crystal & symmetry & case & theory & remark & result \\
\hline
ordered Cd0.25Zn0.75Te & P-4m2 & Te_Cd, in the growth environment that most promotes this defect & ML-r2SCAN+rVV10 with HSE06 band edges & further charges may be stable & formation energy in the +2 charge state with the Fermi level at the valence band maximum 1.00 eV \\
B3PtO6 & R-3 & - & ML-r2SCAN meta-GGA & - & hole-polaron mass m_pol 8.1 m0 \\
Ca-Pd compound CaPd & Pnma & neutral V_Pd & ML-r2SCAN meta-GGA & - & vacancy-induced Δμ_tot 0.000 μB \\
amorphous Hf40La34Zr14Al12 oxide & - & - & ML-r2SCAN+rVV10 & a learned potential made the glass & mean cationic coordination number ⟨CN⟩ 6.34 \\
copper bismuth antimonide CuBiSb2 & P3 & - & ML-r2SCAN+rVV10 & - & atomization energy per atom with SOC 2.82 eV atom⁻¹ \\
O2Ge3 & P63/mmc & - & ML-r2SCAN meta-GGA & - & electronic DOS g(E_F) 0.170 per eV per atom \\
Li-Mn-Ni-Ga compound Li3Mn5Ni5Ga5 & Pmmn & - & ML-r2SCAN meta-GGA & - & magnitude of the spin polarization at the Fermi level 0.5 % \\
Y4GeS3 & I4/mmm & - & ML-r2SCAN meta-GGA & - & smallest principal Drude plasma energy ħω_p 4.24 eV \\
Na2GeUN4 & P2/m & - & ML-r2SCAN shifted to the HSE06 gap & - & real refractive index (589 nm) 2.65 \\
V-Cr compound V4Cr & R-3m & - & ML-r2SCAN meta-GGA & - & electronic DOS g(E_F) 1.24 per eV per atom \\
Ca5NbN5 & Cm & - & ML-DD-r2SCANH with spin-orbit coupling & - & minimum direct energy gap less the fundamental gap with the dielectric-dependent hybrid DD-r²SCANH 0.068 eV \\
Sr4Ge2BrN5 & R-3m & - & ML-r2SCAN meta-GGA & - & atomic volume 18.8 Å3/atom \\